Surrogate-model predictions for materials that may not exist (not calculations).

[ML-r²SCAN] Ga2CaAs2 [R-3m]: static dielectric constant ε0 = 18
[ML-r2SCAN+rVV10] InGa7Sn8 [F-43m]: average linear thermal expansion coefficient at 300 K = 8 ×10⁻⁶ K⁻¹
[ML-GGA-PBEsol] ZnW2N(20-21) [P6_3/mmc]: surface energy per unit area = 1.9 J m-2
[ML-r²SCAN] In2AuSc [I4/mmm]: formation enthalpy = -0.5 eV per atom
[ML-r2SCAN+rVV10] Ag(111) [Fm-3m] grown on Na2Se(110) [Fm-3m], lattice match 3 (remark: this method failed a lab check): separation work = 0.7 J m-2
[ML-r2SCAN+U] BaVF6 [R-3], Ba–V exchange defect, charge: 0: formation energy of a close antisite pair = 4.7 eV
[ML-r2SCAN+rVV10] SnAl2MgTe4 [I-42m]: average LTC at 300 K excluding isotope scattering, from r2SCAN Boltzmann transport calculations = 4 W m-1 K-1
[ML-r²SCAN] Pt2Y2Te3Se2S2 [P2/m]: average LTC at 300 K excluding isotope scattering, from r2SCAN Boltzmann transport calculations = 6 W m-1 K-1